Crystal, Space group, Theory, Reflectivity (650 nm) [%]
Ag₂AuTe₃, Immm, ML-r2SCAN, 79.1
Au₃Ca₄Ga, I4/mmm, ML-r2SCAN, 77.3
Na₅Te₄Zn, I4/mmm, ML-r2SCAN+rVV10, 12.1
Sc4GePt2Zn, R-3m, ML-r2SCAN, 42.0
CaCoRuSi2, P2/m, ML-r2SCAN, 47.4
CuGa₃La₂Ni₄, P4̄m2, ML-r2SCAN, 59.6
Ag₃GaMg₄Pd₂Rh₂, P4/mmm, ML-r2SCAN, 64.7
AlNiP, P2₁3, ML-r2SCAN, 50.8
Cr3Se4, Cmmm, ML-r2SCAN+rVV10, 28.4
Ag₆Au₄Ca₈Ga, Im3̄, ML-r2SCAN, 69.0
Fe₂Pd₅Tc, I4/mmm, ML-r2SCAN, 67.2
Hf3Co4Zn, R-3m, ML-r2SCAN, 47.8